ML estimates (not first-principles results):

With ML-r2SCAN+U, we obtain for MgMn3S7 (R-3) a hole mass of 1.76 mₑ.
With ML-r2SCAN, without spin-orbit coupling, averaged at 300 K, over all directions, we obtain for Zn2Ag4Sn2HgTe15 (Pc, #7) an average effective mass of holes of 0.64 mₑ.
With ML-DFT-r2SCAN, we obtain for cubic zinc chloroborate boracite a hole mass of 6.8 mₑ.
Calculations on C11H10N2O2 (P2_1, #4) with ML-r2SCAN+rVV10 yield a hole mass of 7.9 mₑ.
With ML-DFT-r2SCAN, we obtain for potassium pyrophosphate (K4P2O7) (P6_3/mmc, #194) a hole mass of 3.4 mₑ.
With ML-r2SCAN+rVV10, we obtain for Hf2SnO5 (Pnma, #62) a hole mass of 1.34 mₑ.
Calculations on LiFe7Ge2P6O27 (P-1, #2) with ML-r2SCAN+U yield a hole mass of 38 mₑ.
Calculations on MnGeSi2N5 (P-1, #2) with ML-DFT-r2SCAN yield a hole mass of 3.6 mₑ.
With ML-DFT-r2SCAN, we obtain for ordered K1.5Rb0.5SO4 (C2/c, #15) a hole mass of 15.4 mₑ.
Calculations on Mn5Cr3O16 (Cm, #8) with ML-r2SCAN+U yield a hole mass of 5.3 mₑ.
With ML-r2SCAN+U, we obtain for CaVO3 (C2/c, #15) a hole mass of 3.8 mₑ.
Calculations on CaGa2N2 (P-6m2) with ML-DFT-r2SCAN yield a hole mass of 0.41 mₑ.
Calculations on GaH2P3O10 (P21/c) with ML-DFT-r2SCAN yield a hole mass of 10.3 mₑ.
With ML-r2SCAN+rVV10, we obtain for germanium disulfide (GeS2) (P6_3mc, #186) a hole mass of 1.11 mₑ.
Calculations on SrIn2GeO6 (Cmc21) with ML-DFT-r2SCAN yield a hole mass of 4.4 mₑ.
Calculations on YMn3Se2O12 (Pmn2_1, #31) with ML-DFT-r2SCAN yield a hole mass of 6.4 mₑ.
Calculations on Ba3Fe2O6 (I4/mmm, #139) with ML-r2SCAN+U yield a hole mass of 1.45 mₑ.
With ML-r2SCAN, without spin-orbit coupling, averaged at 300 K, we obtain for Li3BeZn2In3As3P3 (Pmm2, #25) an average effective mass of holes of 0.314 mₑ.
With ML-r2SCAN+rVV10, we obtain for Na2Pb2S3 (P-3m1, #164) a hole mass of 0.68 mₑ.
With ML-r2SCAN+rVV10, we obtain for C15H17Cl2NO2 (P-1, #2) a hole mass of 10.5 mₑ.
Calculations on La6CoBr10 (P-1, #2) with ML-r2SCAN+rVV10 yield a hole mass of 3.5 mₑ.
Calculations on KTlW2O8 (P-3m1, #164) with ML-DFT-r2SCAN yield a hole mass of 4.0 mₑ.
With ML-DFT-r2SCAN, we obtain for AlTiGeF9 (F23, #196) a hole mass of 5.0 mₑ.
With ML-DFT-r2SCAN, we obtain for CaCuF4 (Pmn2_1, #31) a hole mass of 18.3 mₑ.
Calculations on Ba8TiHf2O14 (C2/m) with ML-DFT-r2SCAN yield a hole mass of 3.4 mₑ.
With ML-DFT-r2SCAN, we obtain for Mg6Ge2Si (Immm, #71) a hole mass of 0.38 mₑ.
Calculations on Cd4BeO5 (P1, #1) with ML-DFT-r2SCAN yield a hole mass of 2.04 mₑ.
With ML-DFT-r2SCAN, we obtain for thulium(III) sulfide (Tm2S3) (Pnma, #62) a hole mass of 0.79 mₑ.
Calculations on Cs2Rb2NaEr2TlBr12 (Pmn2_1, #31) with ML-r2SCAN+rVV10 yield a hole mass of 3.03 mₑ.
With ML-DFT-r2SCAN, we obtain for CaIrF6 (P312) a hole mass of 21.5 mₑ.
Calculations on Mg2InNO6 (R3, #146) with ML-DFT-r2SCAN yield a hole mass of 5.6 mₑ.
Calculations on AgBrCl6 (P4_332, #212) with ML-r2SCAN+rVV10 yield a hole mass of 3.14 mₑ.